# Output of a DFT surrogate for possibly hypothetical materials (not first-principles results)

Task: estimate the ML-r2SCAN result for the (013) surface of Dy2Fe16Ge4Te2Rh (space group Pmmm).
Answer: specific surface energy 1.4 J/m^2

Task: estimate the ML-PBEsol result for the (10-14) surface of MnFeCo4N6 (space group R3m).
Answer: specific surface energy 1.8 J/m^2

Q: What does ML-r2SCAN give for the (10-14) surface plane of intermetallic K2Ba2Pt (space group R-3m)?
A: The specific surface energy is 0.2 J/m^2.

Task: estimate the ML-r²SCAN+rVV10 result for the (100) surface plane of In4Te2S5O5 (space group Pca21).
Answer: specific surface energy 0.6 J/m^2